These calculated values have been blurred a little, so none is exact

Task: estimate the approximate HSE06 result for a single Zn atom replacing Ga and a single Te atom replacing As on neighbouring sites in zinc-blende GaAs.
Answer: complex binding energy, Te_As(+1) + Zn_Ga(-1) → Te_As–Zn_Ga(0) 0.44 eV

Task: estimate the approximate HSE06 result for the first-neighbour pair formed by a single In atom replacing Hf and Nb occupying one Hf site in monoclinic HfO2.
Answer: binding energy for all-neutral constituents 3.25 eV

Q: What does approximate HSE06 give for a complex of Cl occupying one O site and the Al_Ga substitutional defect at nearest-neighbour separation in beta-Ga2O3 (C2/m)?
A: The binding energy (positive if they attract) (between neutral defects) is -0.1 eV.

Q: What does approximate HSE06 give for S on O's site next to interstitial Na in α-quartz SiO2 (P3221) (remark: the host may rearrange around Na_i(-1))?
A: The binding energy (positive if they attract) (S_O(0) + Na_i(-1) → S_O–Na_i(-1)) is 0.91 eV.

Task: estimate the approximate HSE06 result for magnesium at a boron site beside boron replacing a nitrogen atom in h-BN (P63/mmc).
Answer: binding energy (positive if they attract) (B_N(0) + Mg_B(0) → B_N–Mg_B(0)) 3.58 eV

Task: estimate the approximate HSE06 result for the nearest-neighbour pair of O at a site normally held by As and the Be_Al substitutional defect in cubic AlAs (remark: the host may rearrange around Be_Al–O_As(-2); at or just beyond a band edge in HSE06).
Answer: 0/-2 thermodynamic level (from VBM) 2.05 eV

Task: estimate the approximate r2SCAN result for Ti on interstitial sites with charge +4 in BeO (P63mc) (wurtzite) (remark: In r2SCAN another form that isn't compact lies up to 0.1 eV below the one that the barrier counts from).
Answer: rate-limiting migration barrier (within the (0 0 1) plane) 2.46 eV

Q: What does approximate HSE06 give for yttrium on the titanium site paired with yttrium on the titanium site in anatase TiO2 (I41/amd)?
A: The binding energy (positive if they attract) (Fermi level at the conduction band's bottom) is -0.37 eV.

Task: estimate the approximate HSE result for Sc on Si's site next to vanadium (V, which isn't a vacancy) on Si's site in 4H-SiC (P63mc).
Answer: transition level above valence band (-1/-2) 2.37 eV

Task: estimate the approximate HSE06 result for the As_C-Ge_C pair in C (Fd-3m) (remark: As_C–Ge_C(-1) has rearranged away from the named sites; the host may rearrange around As_C–Ge_C(-1)).
Answer: energy gain upon As_C(0) + Ge_C(0) + e⁻ → As_C–Ge_C(-1) -0.15 eV

Task: estimate the approximate HSE06 result for O at a P site next to the P vacancy in zinc-blende GaP (remark: the host may rearrange around O_P–v_P(0); O_P–v_P can rearrange into a lower defect; v_P can rearrange into a lower defect).
Answer: E_B (neutral) 1.5 eV

Task: estimate the approximate HSE06 result for the Mg_Ga-V_Ga complex in wurtzite GaN (P63mc) (remark: Mg_Ga–v_Ga(-4) may not be converged; Mg_Ga–v_Ga can rearrange into a lower defect).
Answer: -3/-4 charge-state transition energy above the VBM 3.13 eV

Task: estimate the approximate HSE06 result for a nearest-neighbor pair of a missing oxygen atom and substitutional chlorine on the oxygen sublattice in α-Al2O3 (R-3c).
Answer: binding energy (positive if they attract) (Cl_O(+1) + v_O(+2) → Cl_O–v_O(+3)) -0.22 eV

Task: estimate the approximate r2SCAN result for vacancy-mediated Sn diffusion in TaN (P-6m2) (WC-type, on Ta's site, paired with a vacancy of Ta).
Answer: diffusion barrier (at least along [0 0 1]) 4.76 eV

Task: estimate the approximate HSE06 result for nitrogen in place of one oxygen atom in rutile GeO2 (P42/mnm) (remark: the host may rearrange around N_O(+4)).
Answer: transition level above valence band (+4/0) 0.49 eV

Task: estimate the approximate HSE06 result for Ag on Zn's site next to N on O's site in B4 ZnO.
Answer: neutral complex dissociation energy 0.61 eV